Q: What does ML-DFT-r2SCAN give for Fr$_2$Cs$_4$Cd$_2$Pb$_2$SeF$_{18}$ (Cm)?
A: The static k value is 11.4.

Task: estimate the ML-DFT-r2SCAN result for ordered Ba$_{0.5}$Sr$_{1.5}$Ge$_5$N$_8$ (Imm2).
Answer: static k value 16.2

Task: estimate the ML-r²SCAN and HSE06 result for Sm(SeO$_3$)Cl (Pnma).
Answer: static k value 8.1

Q: What does ML-r²SCAN and PBEsol+U give for AgBiPtS$_3$ (P2$_1$2$_1$2$_1$)?
A: The static k value is 25.1.

Task: estimate the ML-DFT-r2SCAN result for RbTlRe$_2$O$_8$ (P2$_1$).
Answer: static k value 7.3

Q: What does ML-r²SCANh give for BaMgMoO$_5$ (P$\bar{1}$)?
A: The static k value is 12.7.

Q: What does ML-r²SCAN and r²SCAN+rVV10 give for AgLiAl$_2$Te$_4$ (I$\bar{4}$2m)?
A: The static k value is 8.7.

Task: estimate the ML-r²SCAN and r²SCAN+rVV10 result for NaAlGeSe$_4$ (I$\bar{4}$).
Answer: static k value 8.3